AlₓGa₁₋ₓP (x = 0.3125)/GaAs₁₋ₓPₓ (x = 0.4375) heterostructure on GaAs(001)
functional: ML-HSE06 with spin–orbit coupling
remark: this method failed a lab check
valence band offset ΔEv (positive if lower in the second layer): -0.35 eV